Rough figures, taken from calculations and perturbed at random

approximate HSE06 gives the nearest-neighbour pair of substitutional Mg on the Hf site and substitutional Nb on the Hf site in monoclinic HfO2 a binding energy (positive if they attract) (between neutral defects) of 2.63 eV.

approximate r2SCAN predicts that migration of interstitial Na in SnO2 (P42/mnm) (rutile, charge +1) has a migration energy (along [0 0 1]) of 0.47 eV.

approximate HSE06 predicts that a complex of substitutional Mg on the Al site and Be on the Al sublattice at nearest-neighbour separation in wurtzite AlN has a binding energy (positive if they attract) (Be_Al(0) + Mg_Al(-1) → Be_Al–Mg_Al(-1)) of 0.02 eV.

approximate HSE06 predicts that the Si_Ga-V_Zn complex in crystalline InGaZnO4, with Ga and Zn ordered in rows (remark: the host may rearrange around v_Zn(0)) has a neutral complex dissociation energy of 3.06 eV.

approximate HSE06 gives Ti substituting for Hf with a single F atom replacing O as its nearest neighbour in HfZrO4 (Pc) (an ordered alloy) a fixed-charge binding energy (q = +1) of 0.14 eV.

approximate HSE06 gives Cl substituting for O paired with the O interstitial at nearest-neighbour distance in monoclinic ZrO2 (P21/c) a binding energy evaluated at the conduction band's bottom of 0.8 eV.

approximate r2SCAN predicts that the Al interstitial, q = +3 in zinc-blende ZnSe (remark: In r2SCAN a form with the displaced host atom further from the guest, or the host further rearranged, lies up to 0.2 eV below the lowest compact form) has an activation energy for migration (in all three dimensions) of 0.89 eV.

approximate HSE06 predicts that an extra, interstitial N atom in wurtzite GaN has a thermodynamic charge transition level (+3/+2) from the valence band of 0.29 eV.

approximate HSE06 gives a nearest-neighbor pair of a lithium atom occupying a magnesium site and boron on the magnesium site in periclase (MgO) a binding energy (positive if they attract) (between neutral defects) of 6.45 eV.

approximate r2SCAN predicts that the Ni_Au–V_Au complex in Au (fcc) (remark: 2 of the search's elastic bands or relaxations gave no result, which could hide a lower path) has an energy barrier for diffusion (excluding formation) (in all three dimensions) of 1.54 eV.

approximate HSE06 gives Te on the Si sublattice paired with Au substituting for Si at nearest-neighbour distance in silicon a binding energy (positive if they attract) (Au_Si(-1) + Te_Si(0) → Au_Si–Te_Si(-1)) of 1.87 eV.

approximate HSE06 gives a nearest-neighbor pair of a vacancy on the cadmium site and bromine at a tellurium site in zinc-blende CdTe (F-43m) a pair binding energy at total charge +1 of 0.56 eV.

approximate r2SCAN predicts that Sb_i in the +1 charge state in SiGe (ordered zinc-blende) (remark: In r2SCAN a form with the displaced host atom further from the guest, or the host further rearranged, lies up to 0.2 eV below the lowest compact form; In r2SCAN the search met a form with two or more host atoms on other elements' sites, 1.3 eV under the path's top) has a migration barrier (in all three dimensions) of 0.68 eV.

approximate HSE06 gives the first-neighbour pair formed by Ti at a site normally held by Si and F on the C sublattice in 4H-SiC (P63mc) a binding energy (positive if they attract) (Fermi level at the conduction band's bottom) of 2 eV.

approximate HSE06 gives the nearest-neighbour configuration of the Ga interstitial and one Mg atom in place of a host Ga atom in β-Ga2O3 a binding energy when E_F lies at the conduction band's bottom of 0.48 eV.

approximate HSE06 predicts that a complex of Al at a site normally held by Si and a single La atom replacing Hf at nearest-neighbour separation in HfSiO4 (I41/amd) (remark: Al_Si–La_Hf can rearrange into a lower defect) has a 0/-1 level below the conduction band minimum of 7.21 eV.

approximate HSE06 gives C on the N sublattice as a nearest neighbour of a vacant N site in BN (F-43m) (remark: C_N–v_N can rearrange into a lower defect; v_N can rearrange into a lower defect) a charge-conserving binding energy for C_N(-1) + v_N(+1) → C_N–v_N(0) of 0.71 eV.

approximate HSE06 predicts that the nearest-neighbour pair of Mg substituting for C and substitutional P on the C site in C (Fd-3m) has a binding energy (positive if they attract) (Fermi level at the valence band's top) of -0.12 eV.

approximate HSE06 gives C on Si's site next to interstitial F in α-quartz SiO2 (remark: some electrons of C_Si–F_i(-3) may be the host's own; C_Si–F_i(-3) may not be converged; C_Si–F_i can rearrange into a lower defect; some electrons of C_Si(-2) may be the host's own; the host may rearrange around C_Si(-2); F_i can rearrange into a lower defect) a binding energy of the pair in charge state -3 of -0.84 eV.

approximate HSE06 gives Hf on the Al sublattice immediately neighbouring an extra H atom between lattice sites in α-Al2O3 a complex binding energy, Hf_Al(0) + H_i(-1) → Hf_Al–H_i(-1) of 1.57 eV.

approximate HSE06 gives a complex of phosphorus on the silicon site and a zirconium vacancy in zircon, ZrSiO4 (remark: P_Si–v_Zr can rearrange into a lower defect; v_Zr(-4) may not be converged) a pair binding energy for a Fermi level at mid-gap of 1.35 eV.

approximate HSE06 predicts that mobile interstitial Mo carrying total charge +2 in garnet Y3Al5O12 (unpaired electrons: 2) has an energy barrier for diffusion (excluding formation) (in all three dimensions) of 1.13 eV.

approximate HSE06 gives one P atom in place of a host In atom and the Be_In substitutional defect on neighbouring sites in zinc-blende InP (F-43m) a binding energy (positive if they attract) (Fermi level at the valence band's top) of 0.37 eV.